compound	space group	theory	predicted onset above band gap [eV]
SnRb2SeO2	C2/m	ML-r²SCAN+rVV10 shifted to the HSE06 gap	0.162
TiYF7	P21/c	ML-r²SCAN shifted to the HSE06 gap	0.059